Estimates from a network trained on simulations for known or invented materials:

ruthenium aluminide (110)/Sr-ended strontium molybdate(IV) (001) interface | ML-r²SCAN+rVV10 (remark: this method failed a lab check) | effective work of adhesion min(W_sep, 2γ_metal): 1.36 J/m^2
Ni(111) on La-ended La2SiO5(010) (X1 oxyorthosilicate structure) | ML-r²SCAN+rVV10 (remark: this method failed a lab check) | effective work of adhesion min(W_sep, 2γ_metal): 1.17 J/m^2
beryllium(0001)/YLF(101) interface | ML-r²SCAN+rVV10 (remark: this method failed a lab check) | effective work of adhesion min(W_sep, 2γ_metal): 0.379 J/m^2
Sc(0001) on MoSi2(001) (molybdenum disilicide structure) | ML-r²SCAN+rVV10 (remark: this method failed a lab check) | effective work of adhesion min(W_sep, 2γ_metal): 3.01 J/m^2
antimony(0001)/ruthenium dioxide (101) interface | ML-r²SCAN+rVV10 (remark: this method failed a lab check) | effective work of adhesion min(W_sep, 2γ_metal): 0.56 J/m^2
barium(110)/rutile-type titanium dioxide (101) interface | ML-r²SCAN+rVV10 (remark: this method failed a lab check) | effective work of adhesion min(W_sep, 2γ_metal): 0.82 J/m^2
indium(101)/N-ended ditantalum nitride (−12−11) interface | ML-r²SCAN+rVV10 (remark: this method failed a lab check) | effective work of adhesion min(W_sep, 2γ_metal): 1.01 J/m^2
osmium(0001)/molybdenum disilicide (110) interface | ML-r²SCAN+rVV10 (remark: this method failed a lab check) | effective work of adhesion min(W_sep, 2γ_metal): 5.2 J/m^2
CuPd(110)/scandium disilicate (110) interface | ML-r²SCAN+rVV10 (remark: this method failed a lab check) | effective work of adhesion min(W_sep, 2γ_metal): 0.88 J/m^2
CoAl(110) on C(0001) (graphite structure) | ML-r²SCAN+rVV10 (remark: this method failed a lab check) | effective work of adhesion min(W_sep, 2γ_metal): 0.403 J/m^2
scandium(0001)/α-cristobalite-type silica(101) interface | ML-r²SCAN+rVV10 (remark: this method failed a lab check) | effective work of adhesion min(W_sep, 2γ_metal): 0.68 J/m^2
Pt(111) on YB-ended YB2(11−21) (aluminium diboride structure) | ML-r²SCAN+rVV10 (remark: this method failed a lab check) | effective work of adhesion min(W_sep, 2γ_metal): 4.28 J/m^2